Estimated by a model fitted to DFT

## R-3m Bi2Te3(0001) on F-43m CuCl(100)
surrogate r2SCAN+rVV10 results
work of interfacial separation: 0.43 J/m^2